These calculated values have been blurred a little, so none is exact

compound & symmetry & case & method & remark & result \\
\hline
zinc-blende GaAs & F-43m & C on As's site next to Cu on Ga's site & approximate HSE06 & - & E_b for E_F at the CBM (energy cost of separating the pair) -0.42 eV \\
InGaZnO4 & P2/m & N on O's site next to Zn on Ga's site, an ordered alloy & approximate HSE06 & - & E_b for N_O^× + Zn_Ga′ ⇌ (N_O-Zn_Ga)′ (energy cost of separating the pair) -0.14 eV \\
wurtzite AlN & P63mc & O on N's site next to a vacancy of Al & approximate HSE06 & v_Al can rearrange into a lower defect & E_b for O_N^• + V_Al′ ⇌ (O_N-V_Al)^× (energy cost of separating the pair) 2.09 eV \\
monoclinic HfO2 & - & sulfur-fluorine pair (SO–FO) & approximate HSE06 & F_O–S_O(+5) may not be converged; a level of F_O–S_O may be missing & E_b for F_O^• + S_O^•••• ⇌ (F_O-S_O)^••••• (energy cost of separating the pair) -0.75 eV \\
wurtzite GaN & - & lithium-carbon pair (Li_i–C_N) & approximate HSE06 & - & E_b for E_F at midgap (energy cost of separating the pair) 0.43 eV \\
zinc-blende SiGe & F-43m & P on Si's site next to interstitial F, an ordered alloy & approximate HSE06 & P_Si(+1) can rearrange into a lower defect; F_i can rearrange into a lower defect & E_b for P_Si^• + F_i′ ⇌ (P_Si-F_i)^× (energy cost of separating the pair) 0.12 eV \\
hafnon (HfSiO4) & - & vacancy-fluorine pair (VHf–FO) & approximate HSE06 & the host may rearrange around F_O–v_Hf(+2); a lower state of F_O–v_Hf(+2) may be missing; the host may rearrange around v_Hf(+1) & E_b for F_O^• + V_Hf^• ⇌ (F_O-V_Hf)^•• (energy cost of separating the pair) 0.99 eV \\
wurtzite ZnO & #186 & tin-nitrogen pair (SnZn–NO) & approximate HSE06 & - & E_b for E_F at midgap (energy cost of separating the pair) 1.72 eV \\